A fitted model's guesses

We ran ML-r2SCAN+rVV10 with HSE06 band edges on a Bi2Te3(0001) [R-3m]/ZnSe(110) [F-43m] junction and found that its valence band step from ZnSe to Bi2Te3 is 0.59 eV.
We ran ML-r2SCAN on AgPd(BF4)2 (space group C2/m) and found that its effective hole mass is 11.7 m_e.
We ran ML-r2SCAN on V_N^{0} in NH4CdBr3 (space group Pnma, orthorhombic) (at the N-rich extreme) and found that its E_form is 3.07 eV.
When TiTaWAl (space group P4mm, tetragonal) is calculated with ML-r2SCAN, the shear modulus G is 86 GPa.
When SmIrBi(101) (space group Pnma, orthorhombic) is calculated with ML-r2SCAN, the meta-GGA (r2SCAN) adsorption energy for *F is -2.13 eV.
When monolayer WSi2N4 in contact with ZrN(100) is calculated with ML-r2SCAN+rVV10, the unrelaxed interfacial cleavage energy is 0.61 J/m2.
When amorphous B61Nb26Si13 is calculated with ML-r2SCAN (remark: a learned potential made the glass), the mass per unit volume is 5.96 g/cm3.
We ran ML-r2SCAN+rVV10 on amorphous Sb6P10Te84 (remark: a learned potential made the glass) and found that its mass per unit volume is 5.58 g/cm3.
When TiC in contact with AlP(110) is calculated with ML-r2SCAN, the interface energy per unit area is 0.78 J/m2.
When Fe5CoSi2 (space group Imm2, orthorhombic) is calculated with ML-r2SCAN, the bulk modulus B_0 is 192 GPa.
When Pt4Ag3Rh5(104) (space group I4/mmm, tetragonal) is calculated with ML-BEEF-vdW, on RPBE's structures, the OOH adsorption energy (BEEF-vdW) is 3.50 eV.
We ran ML-r2SCAN+rVV10 with HSE06 band edges on Zr-ended SrZrO3(101) (orthorhombic perovskite type) with a Pb(111) overlayer and found that its n-SBH is 1.97 eV.
When a dilute As dopant in Ag is calculated with ML-r2SCAN, the solution energy relative to the elemental solute is 0.39 eV.
We ran ML-r2SCAN on In3Mn/HfO2 (remark: a learned potential made the glass) and found that its work of separation with slabs frozen at the interface geometry is 0.50 J/m2.
We ran ML-r2SCAN with HSE06 band edges on YB12 in contact with N-terminated diamond(111) (remark: this method failed a lab check) and found that its n-SBH is 2.24 eV.
We ran ML-r2SCAN with HSE06 band edges on PdTe2 on diamond(111) (remark: this method failed a lab check) and found that its n-SBH is 3.89 eV.
We ran ML-r2SCAN+rVV10 with HSE06 band edges on BaF2(110) (fluorite type) with an Ag(001) overlayer and found that its n-SBH is 3.89 eV.
When MgB2(10−11) (aluminium diboride type) with a Ba(110) overlayer is calculated with ML-r2SCAN+rVV10 (remark: this method failed a lab check), the work of separation is 1.54 J/m2.
When a neutral Se vacancy in Ag2ZnSiSe4 (space group I-4) (Se-rich) is calculated with ML-r2SCAN, the E_form is 2.34 eV.
When Hg5O4 (space group P4mm) is calculated with ML-r2SCAN, the estimated bandgap energy is 0.32 eV.
When V_O^{0} in Tm3Si2O8 (space group P2_1/c, monoclinic) (at the O-rich extreme) is calculated with ML-r2SCAN, the E_form is 5.89 eV.
We ran an ML model of a dielectric-dependent hybrid with spin–orbit coupling on the β-Al0.5In0.5GaO3/β-Al0.75Ga1.25O3 heterojunction on β-Ga2O3(−201) (remark: this method failed a lab check) and found that its conduction band step from β-Al0.5In0.5GaO3 to β-Al0.75Ga1.25O3 is 0.48 eV.
We ran ML-r2SCAN+rVV10 on monolayer antimonene in contact with Ca2N and found that its unrelaxed interfacial cleavage energy is 1.77 J/m2.
We ran ML-r2SCAN+rVV10 on AgTaO(SeO3)2 (space group Cmcm, orthorhombic) and found that its effective hole mass is 6.8 m_e.